ML estimates for materials that may not exist (not simulated directly).

[ML-r2SCAN+rVV10] hexagonal BaSrBi₄IrRh (#187): lowest plasmon frequency = 12.1 eV
[ML-r²SCAN] Sc2Rh2Ge (Immm): lowest plasmon frequency = 13.9 eV
[ML-r²SCAN] rhombohedral SrCaCu₂Ni₂Sb₄ (#160): lowest plasmon frequency = 14.2 eV
[ML-r²SCAN] tetragonal SrB₂C₂ (#127): lowest plasmon frequency = 6.2 eV
[ML-r²SCAN] tetragonal Sc₂CoIn₂ (#139): lowest plasmon frequency = 12.8 eV
[ML-r²SCAN] tetragonal Mg₅Zn₄Al₄ (#87): lowest plasmon frequency = 12.8 eV
[ML-r²SCAN] orthorhombic Sr₂Au₃Ga₅ (#72): lowest plasmon frequency = 12.1 eV
[ML-r²SCAN] hexagonal CuLaAg₄Al₂ (#187): lowest plasmon frequency = 11.0 eV
[ML-r²SCAN] tetragonal Ca₂AgSi₂ (#127): lowest plasmon frequency = 13.0 eV
[ML-r²SCAN] orthorhombic Ga₉Ag₃B₅ (#26): lowest plasmon frequency = 14.9 eV
[ML-r²SCAN] tetragonal Al₇SnP₂S₂ (#139): lowest plasmon frequency = 17.8 eV
[ML-r2SCAN+rVV10] monoclinic Cr₆As₃SeS₂ (#12): lowest plasmon frequency = 20.2 eV